Rough figures, taken from calculations and perturbed at random

approximate HSE06 hybrid DFT run on alpha-quartz SiO2, Al-for-Si substitution paired with an Al-for-Si substitution finished: binding energy (positive if they attract) (Al_Si(0) + Al_Si(+1) → Al_Si–Al_Si(+1)) = 0.22 eV